Surrogate-model predictions (not calculations).

Crystal, Space group, System, Functional, Remark, Result
CaZnSi, P-6m2, "neutral Si vacancy, Si-rich", ML-r2SCAN, -, defect formation energy 2.19 eV
PdLu2C3, "P4/nmm, No. 129", "neutral point defect V_C, in the carbon-rich limit", ML-r2SCAN, -, defect formation energy 0.73 eV
ZnKAsO4, "P6_3, No. 173", -, ML-r2SCANh, -, static relative permittivity 6.7
"Fm-3m holmium arsenide (100)/F-43m gallium arsenide (110) interface, lattice match 2", -, -, ML-r2SCAN+rVV10 with HSE06 band edges, this method failed a lab check; 4f levels left out, electron barrier height 0.75 eV
Ti3ZrO7, P21/m, (001) surface, ML-r2SCAN, -, surface formation energy 1.14 J/m^2
stack with a mixed oxide of zirconium (75%) and silver (25%) between amorphous SiO2 and amorphous HfO2, -, -, ML-r2SCAN, a learned potential made the glass; this method failed a lab check; the HfO2 is largely crystalline, shift in threshold voltage -0.425 V
HgCu3U3Rb3Te3Se9, "P-1, No. 2", -, ML-r2SCAN, -, effective mass of holes 2.88 m0
niobium carbide (100)/single-layer zirconium disulfide junction, -, -, ML-r2SCAN+rVV10, -, unrelaxed work of adhesion 1.06 J/m^2
La8O8Te3Po, "P4/mmm, No. 123", -, ML-r2SCAN, without LO-TO splitting, highest Γ-point phonon frequency 505 cm-1
C, "P6_3/mmc, No. 194", silicon dissolved at low concentration, ML-r2SCAN+rVV10, -, solution energy referenced to the solute's elemental chemical potential 4.62 eV
TiZnLi2O4, "P4_122, No. 91", -, ML-r2SCAN, -, bulk modulus 132 GPa
NiGd2SrO5, "Immm, No. 71", -, ML-r2SCAN+U, -, bulk modulus 139 GPa
Bi4Cu3Nd3, "I-43d, No. 220", point defect Cu_i, ML-r2SCAN with HSE06 band edges, further charges may be stable; 4f levels left out, (1+/0) thermodynamic transition level above the valence band edge 0.52 eV
Bi in Ru at 500 K, -, -, ML-r2SCAN, -, free energy of grain boundary segregation -1.06 eV
NbWO4, Cmmm, -, ML-r2SCAN+U, -, bulk modulus 229 GPa
TaIn2O5, "I4/m, No. 87", -, ML-r2SCAN, -, bulk modulus 136 GPa